Properties predicted by machine learning for possibly hypothetical materials (not calculations)

Tl2GeMoSeO8 (space group P-1), at 300 K
functional: ML-r2SCAN meta-GGA
frequency below which phonons contribute 50% of κL: 34.5 cm-1

ZrTeO₅ (space group P2₁/c, no. 14), T = 300 K
functional: ML-r2SCAN meta-GGA
frequency below which phonons contribute 50% of κL: 76.7 cm-1

KBiO₂ (space group Pmmm, no. 47), T = 300 K
functional: ML-r2SCAN meta-GGA
frequency below which phonons contribute 50% of κL: 53.0 cm-1

ThFeH6 (space group R-3m), at 300 K
functional: ML-r2SCAN meta-GGA
frequency below which phonons contribute 50% of κL: 70.4 cm-1

pyrochlore Tb₂Zr₂O₇, T = 300 K
functional: ML-r2SCAN+U
frequency below which phonons contribute 50% of κL: 58.0 cm-1

SiTe₂Se₆ (space group R3, no. 146), T = 300 K
functional: ML-r2SCAN+rVV10
frequency below which phonons contribute 50% of κL: 28.0 cm-1

AgZr₂TeO₈ (space group C2/m, no. 12), T = 300 K
functional: ML-r2SCAN meta-GGA
frequency below which phonons contribute 50% of κL: 76.7 cm-1

AgCuSiTe₃ (space group Cc, no. 9), T = 300 K
functional: ML-r2SCAN+rVV10
frequency below which phonons contribute 50% of κL: 21.8 cm-1